1. (10-11) GaAg3Nb2 surface (P63/mmc): ML-r²SCAN work function 4.17 eV
2. (10-10) TbK3Si2O7 surface (P63/mcm): ML-r²SCAN (remark: 4f levels left out) VBM depth below vacuum 4.14 eV